{"formula": "film of a-Dy0.6Ga0.4O1.5 on GaN", "xc": "ML-r2SCAN with hybrid band edges", "remark": "a learned potential made the glass; this method failed a lab check; 4f levels left out", "conduction band step from the semiconductor to the insulator [eV]": 1.05}
{"formula": "film of a-Zn0.9Ge0.1O1.1 on 4H-SiC", "xc": "ML-r2SCAN with hybrid band edges", "remark": "a learned potential made the glass; this method failed a lab check", "conduction band step from the semiconductor to the insulator [eV]": -1.67}